These calculated values have been blurred a little, so none is exact.

For iron sitting on gallium or indium sites where the In0.5Ga0.5P layer meets the underlying GaAs(001) (1.56×10¹⁴ per cm²), the relative energy E_rel at the gallium site in the 1st atomic plane of In0.5Ga0.5P (main interface site taken as zero) at the approximate HSE06 level of theory is about -0.03 eV.
This section concerns the CaTiO3/KTaO3 heterojunction, pseudomorphic on SrTiO3(001), whose ΔEv (first layer relative to the second layer) in approximate dielectric-dependent hybrid + SOC is 0.17 eV.
The segregation energy relative to the bulk for the Sb dopant occupying the Ge position at site 3, next to 1 Ti and 3 Ge, within amorphous Ti0.50(Si,Ge)0.50 in contact with Si0.5Ge0.5 (sample 11), according to approximate HSE06 + SOC, is about -1.43 eV.
For a bilayer with MoTe2 on top of arsenene (remark: this method failed a lab check: barrier for holes), the approximate r²SCAN+rVV10 with HSE06 band edges ΔEv (bottom layer relative to the top layer) is -0.5 eV.
Approximate r²SCAN (Ansatz, on VASP's structure, spin orbit: False) predicts the electron barrier height shift for In for Si in plane 4 (site 1, with 4 Si as neighbours) at a contact of amorphous Ti0.33Si0.67 on Si, sample 2 to be 0.37 eV.
Density functional theory with approximate r2SCAN puts the (−1/0) defect level above the top of the valence band for a nitrogen-vacancy complex (V_Si–N_Si) in Si-I at about 0.4 eV.
With the approximate r²SCAN+rVV10 with HSE06 band edges functional, the ΔEc (film relative to the substrate) for the F-43m SiC (110)/Fd-3m CoCr2O4 (110) interface works out to -0.5 eV.
Entry for sulfur-site phosphorus neighboring molybdenum-site niobium (P_S–Nb_Mo) in 2H-MoS2: approximate HSE06 binding energy Eb for Fermi level at the valence band maximum (energy cost of separating the pair) = about -0.18 eV.
